Estimates, from a fitted model

Each compound, then its ML-estimated resistivity [μΩ-cm]
Sc3N (Pnma) | 83
Ho<sub>3</sub>AlC | 117
Tb<sub>3</sub>Re<sub>0.95</sub>Ir<sub>0.05</sub>B<sub>7</sub> | 141
VGe<sub>2</sub> | 110
YP<sub>2</sub>Rh<sub>2</sub>N | 128
LuInPd<sub>2</sub> (Fm-3m) | 25.0
Mo<sub>0.9</sub>W<sub>0.1</sub>C<sub>1.007</sub> | 21.2
NdCu4Al8 | 22.7
BaCu<sub>2</sub>Al | 34.5
CaSb3Pd2 | 79
LaCuP | 106
Cr<sub>4.3</sub>Fe<sub>0.7</sub>Ge<sub>3</sub> (I4/mcm) | 232
Sm0.92Nd0.08 | 126
YbP<sub>4</sub>Ni<sub>6</sub> | 83
ScAg<sub>2</sub>Ge<sub>2</sub> | 28.9
VPdSi | 196
YbCoSn | 168
Rh<sub>0.77</sub>Pb<sub>2.23</sub> | 85
CeCu4Au | 41.9
Ni<sub>1.58</sub>Ru<sub>0.1</sub>Fe<sub>1.33</sub>P<sub>0.99</sub> | 156
Eu<sub>5</sub>MnPb<sub>3</sub> | 264
LaPdP | 121
Nb<sub>2</sub>Sb<sub>3</sub> | 135
Cu2MgPb | 14.1